At the ML-r²SCAN level, amorphous Si66Ni25B9 oxynitride with 60% N (remark: a learned potential made the glass) shows a static dielectric constant of 8.
At the ML-HSE06 level, Rb3S3Sn in C2/m shows a predicted band gap of 2.9 eV.
At the ML-r2SCAN+rVV10 with HSE06 band edges level, Sm substituting for Ag in BaAgScSe₃ in P2₁/m, #11 (growth conditions most conducive to defect formation) (remark: further charges may be stable) shows a formation energy with Fermi level in mid gap of 3.2 eV.
At the ML-r²SCAN level, Ag2GaLa2 in C2/m shows a plasma frequency of 2.4 eV.
At the ML-r2SCAN+rVV10 level, the (0001) surface of TiW7 in R-3m shows a work function of 3.8 eV.
At the ML-r²SCAN level, Sr2Ca5Al2Ag2Au6 in P4/mmm shows a predicted band gap of 0.0 eV.
At the ML-r²SCAN level, Br10CsSn4Tl in Pm shows a predicted band gap of 2.5 eV.
At the ML model of the study of adsorption in HSE06+D4 (starting from r2SCAN's structures) level, the (0001) surface of Zr3F in P-3m1 shows an adsorption energy of H by HSE06+D4 of -1.1 eV.
At the ML-HSE06 level, Sc2Ga3O8 in P-1 shows a predicted band gap of 2.8 eV.
According to ML-r2SCAN with HSE06 band edges, a nitrogen-on-lutetium antisite (N_Lu) in Lu4N2S3 in Pc (in the growth that favours it most) (remark: further charges may be stable) has a formation energy with Fermi level in mid gap of 5.8 eV.
At the ML-r2SCAN+rVV10 level, amorphous Nb88B12 oxynitride with 28% N (remark: a learned potential made the glass) shows a density of 4.6 g/cm³.
According to ML-r2SCAN+rVV10 with HSE06 band edges, the HfTe2/1L-InSe contact (remark: this method failed a lab check) has an electron barrier of 0.8 eV.
According to ML-HSE06, Ag4Al3Cu21Eu2 in P2/m has a predicted band gap of 0.0 eV.
According to ML-r²SCAN, the amorphous SiO2/HfO2 interface modified by an oxide layer of 75 at.% Lu and 25 at.% Hg on a cation basis (remark: a learned potential made the glass; this method failed a lab check; the HfO2 is largely crystalline) has a threshold shift of -0.54 V.
At the ML-r2SCAN+rVV10 level, a-P0.68La0.32O2.18 (remark: a learned potential made the glass) shows a formation energy of -2.9 eV/atom.
At the ML model of a learned potential level, a-As7Ga11Ge6S76 shows a density of 2.5 g/cm³.
According to ML-r2SCAN with HSE06 band edges, a TiGe2 contact to GaN (000-1) (remark: this method failed a lab check) has an electron barrier of 0.8 eV.
At the ML-r²SCAN level, a-HfO2 with a crystalline Nb3Mo overlayer (remark: a learned potential made the glass; this method failed a lab check) shows an effective work function of 3.8 eV.
At the ML-r2SCAN with HSE06 band edges level, carbon replacing titanium (C_Ti) in O2Ti in C2/m (in the growth that favours it most) (remark: further charges may be stable) shows a formation energy with Fermi level in mid gap of 2.1 eV.
At the ML-r2SCAN with HSE06 band edges level, Mg on Er's site in ErMoO4F in P21/c (in the growth that favours it most) (remark: further charges may be stable) shows a formation energy with Fermi level in mid gap of 1.4 eV.
At the ML-r2SCAN+rVV10 level, CdI2 (102) in I-42d shows a surface energy of 0.2 J/m².
According to ML-r2SCAN+rVV10, Ac3Te4Y in Pm-3m has a plasma frequency of 5.1 eV.
At the ML-r2SCAN+rVV10 level, HfRuI6 in P-31m shows a hole mass of 5 m_e.
According to ML-r²SCAN, SrLaGaS4 in P21/m has a mean electron mass of 0.6 electron masses.
According to ML-r2SCAN+rVV10, a-Sn0.74Ge0.13Zr0.13O2 (remark: a learned potential made the glass) has a formation energy of -2.0 eV/atom.
At the ML-r²SCAN level, PPdS (100) in P213 shows a work function of 5.2 eV.
At the ML-r²SCAN level, As5O9Rb3 in P31m shows a mean electron mass of 1.0 electron masses.
At the ML-r²SCAN level, BaMnO3 in P-6m2 shows an electronic permittivity of 5.3.
At the ML-r2SCAN with HSE06 band edges level, nitrogen replacing oxygen (N_O) in LaO4V in I41/amd (remark: further charges may be stable) shows a transition level above valence band (+1/0) of 1.4 eV.
At the ML-r2SCAN+rVV10 level, the Ir (111)/1L-arsenene contact shows a unrelaxed work of separation of 2.0 J/m².
At the ML-HSE06 level, MnPtS4 in Imma shows a predicted band gap of 1.1 eV.
According to ML-r²SCAN, AlAtTe (001) in Pnma has a surface energy of 0.1 J/m².